Surrogate-model predictions

- zincblende indium phosphide, nearest-neighbor Sc(In)–N(i) pair: ML-predicted HSE E_b (> 0 is attractive) for (Sc(In)-N(i))^{0} from Sc(In)^{0} + N(i)^{0} 0.41 eV
- 4H-silicon carbide in P63mc, nearest-neighbor Sb(C)–V(Si) pair: ML-HSE (remark: shallow levels aren't counted) (0/−) defect level above the top of the valence band 1.86 eV
- GeO2 (germanium dioxide) in P3121, migration of the I(O)–V(O) pair, α-quartz, q = +1: ML-estimated r²SCAN migration barrier 3.49 eV
- wurtzite gallium nitride, nearest-neighbor Cd(Ga)–La(Ga) pair: estimated HSE (remark: shallow levels aren't counted) (0/−) defect level above the top of the valence band 0.77 eV
- BN in F-43m, Ge on B's site next to interstitial Cr: surrogate HSE (remark: shallow levels aren't counted) (2+/+) defect level above the top of the valence band 3.03 eV
- zinc-blende SiGe in F-43m, F on Si's site next to P on Si's site, an ordered alloy: estimated HSE E_b (> 0 is attractive) for (F(Si)-P(Si))^{+} from F(Si)^{0} + P(Si)^{+} 0.48 eV
- α-quartz SiO2 in P3221, Nb on Si's site next to Te on O's site: ML-estimated HSE (remark: shallow levels aren't counted) (2+/+) defect level below the bottom of the conduction band 6.9 eV
- HfO2 in Pca21, F on O's site next to interstitial vanadium (V, which isn't a vacancy): ML-predicted HSE E_b (> 0 is attractive) for (F(O)-vanadium(i))^{0} from F(O)^{+} + vanadium(i)^{-} 0.37 eV
- hexagonal La2O3 in P-3m1, N on O's site next to Ta on La's site: ML-HSE E_b (> 0 is attractive) for (N(O)-Ta(La))^{6+} from N(O)^{4+} + Ta(La)^{2+} -0.08 eV
- corundum (alumina), nearest-neighbor C(i)–Cu(i) pair: estimated HSE (remark: shallow levels aren't counted) (2+/+) defect level above the top of the valence band 3.24 eV
- wurtzite ZnO in P63mc, Sn on Zn's site next to interstitial Mn: ML-estimated HSE E_b (> 0 is attractive) for neutral defects 0.76 eV
- baddeleyite (zirconia), nearest-neighbor In(Zr)–W(Zr) pair: ML-estimated HSE E_b (> 0 is attractive) for Fermi level at the host's own trapped hole's level 0.01 eV